# Predictions of a model fitted to DFT for known or invented materials

Calculations on AlAs(001) with a ScAu overlayer with ML-r2SCAN meta-GGA yield an interfacial energy of 0.2 J/m².

With ML-r2SCAN meta-GGA, we obtain for the Au1 Mo3 Si5 (001) surface (space group I4mm, #107) a surface energy per unit area of 1.6 J/m².

With ML-r2SCAN+rVV10 with HSE06 band edges, we obtain for the SrSe(100) (Fm-3m)/PtGeSe(010) (Pca2_1) heterojunction a ΔE_v (SrSe relative to PtGeSe) of -0.2 eV.

Calculations on InGaSb4 (space group P3m1) with ML-r2SCAN+rVV10 yield a shear modulus of elasticity of 19 GPa.

Calculations on the crystalline VW/a-HfO2 interface, interfacial oxygen 4.5 nm⁻² with ML-r2SCAN meta-GGA (remark: a learned potential made the glass; this method failed a lab check) yield a gate electrode EWF of 4.1 eV.

With ML-r2SCAN meta-GGA, we obtain for the Cu5 Pt3 (110) surface (space group P4/mmm, #123) a vacuum work function of 5.1 eV.

Calculations on the O4 Pd1 Sr2 (211) surface (space group I4_1/acd, #142) with ML-BEEF-vdW, on RPBE's structures yield a H adsorption energy (BEEF-vdW) of -2.0 eV.

Calculations on the HfSb/a-HfO2 interface, interfacial oxygen 2 nm⁻² with ML-r2SCAN meta-GGA (remark: a learned potential made the glass; this method failed a lab check) yield a gate electrode EWF of 3.7 eV.

Calculations on the Ga1 Pt4 Sc2 Si1 (10-1) surface (space group Pm, #6) with an ML model of the study of adsorption in HSE06+D4 (starting from r2SCAN's structures) yield a H adsorption energy (HSE06+D4) of -0.7 eV.

With ML-r2SCAN+rVV10, we obtain for YZrC (space group C2/m) a formation energy of -0.6 eV/atom.

Calculations on Sr2FeCo3As4 (space group Cm) with ML-r2SCAN meta-GGA yield a shear modulus of elasticity of 39 GPa.

Calculations on Cu1 Sr1 Te3 Y1 (space group Cmcm, #63) with ML-r2SCAN+rVV10 yield a Tr(κ_L)/3 of the isotopically pure material at 300 K (BTE, r2SCAN functional) of 1.4 W m-1 K-1.